Surrogate-model predictions

compound & theory & remark & work of separation [J/m²] \\
\hline
I4/mmm Ca4Bi2O(001) on Fm-3m SrCl2(110) & ML-r2SCAN+rVV10 & - & 0.7 \\
P63/mmc Ti2AlC(0001) on Fm-3m Li3Sb(111) & ML-r2SCAN+rVV10 & this method failed a lab check: work of separation & 1.6 \\
P63/mmc InGaO3(11-20) on Fm-3m NaBr(110) & ML-r2SCAN+rVV10 & - & 0.8 \\
Fm-3m NbN(100) on P-3m1 Sm2O2Se(01-11) & ML-r2SCAN+rVV10 & this method failed a lab check: work of separation & 1.5 \\
F-43m InP(110) on Ima2 Ca2Ga2O5(010) & ML-r2SCAN+rVV10 & - & 0.9 \\
Fm-3m LaN(100) on Cmc21 Ca3Ti2O7(100) & ML-r2SCAN+rVV10 & - & 2 \\
I4/mcm Zr2Ni(101) on Cmcm MgTi2O5(110) & ML-r2SCAN+rVV10 & this method failed a lab check: work of separation & 1.9 \\
Pm-3m SrTl(111) on Pnma GdScO3(110) & ML-r2SCAN+rVV10 & this method failed a lab check: work of separation & 1.3 \\
Immm Nb3B4(001) on Pmc21 ScAlN2(010) [wurtzite (10-10)] & ML-r2SCAN+rVV10 & this method failed a lab check: work of separation & 2.5 \\
R-3m PtCoO2(0001) on Fm-3m NaI(100) & ML-r2SCAN+rVV10 & this method failed a lab check: work of separation & 1.4 \\
Fm-3m SnF3(100) on P4/nmm LaOBr(001) & ML-r2SCAN+rVV10 & - & 0.4 \\
P4/mmm MnIr(112) on R-3m B6O(01-12) & ML-r2SCAN+rVV10 & this method failed a lab check: work of separation & 3.2 \\